Estimates, from a fitted model

# ML-estimated Debye temperature θ_D [kelvins]; ML-estimated mean atomic volume [Å³]; ML-estimated bulk modulus B [GPa]; ML-estimated Young's modulus [GPa]; ML-estimated ΔH_f [eV/atom]
Yb0.05Lu0.95: 175 30.1 47 66 -0.09
TaAl4Cu: 448 15.64 120 190 -0.25
PdBi0.43Pb1.57: 156 23.7 73 59 -0.27
Se2SnTa: 193 23.1 67 68 -0.74
Sn2Pt3: 235 18.61 160 150 -0.57
MnGa5FeCoCuNi (Pm-3m): 343 13.11 130 150 -0.26
Sr2Ge2Rh2OF2: 291 16.79 90 110 -2.17
Nb2Bi: 220 20.5 110 120 -0.06
TaTe2S (P-6m2): 170 24.5 48 55 -0.59
GdIr4Ge2 (Cmmm): 263 16.39 200 200 -0.55
AsW (Pnma): 369 16.11 200 240 -0.11
Zr3TaSn2C2 (P3m1): 366 17.03 160 210 -0.80
Zn0.4Pt1.6: 264 14.77 240 210 -0.26
Li0.8LaCo1.98Si1.2: 330 17.03 71 110 -0.51
Co0.99Ir0.01Sb2: 344 20.1 110 170 -0.16
CaMg3Ru4O12: 549 10.34 200 210 -1.94
K1.96Rb0.04SrTiSe5: 183 29.5 23 32 -1.46
Mn2.4Pt0.6In: 278 16.23 90 120 -0.21
CrC2: 746 8.32 220 280 0.20
ZnSc3O: 501 16.57 110 180 -1.54
HfCoGe: 351 15.15 170 230 -0.71
Mn2Ge: 360 13.61 80 140 -0.18
Os0.2Ta0.8: 293 17.12 250 270 -0.26
K3Ba2TaP4: 193 32.1 25 32 -0.89